Neural-network predictions for possibly hypothetical materials.

InₓGa₁₋ₓAs (x = 0.375)/Al₀.₂₅Ga₀.₇₅As₀.₉₃₇₅Sb₀.₀₆₂₅ heterojunction on GaAs₀.₇₅Sb₀.₂₅(001) / ML-HSE06 + spin-orbit coupling (remark: this method failed a lab check) / hole barrier from the first layer into the second: 0.1 eV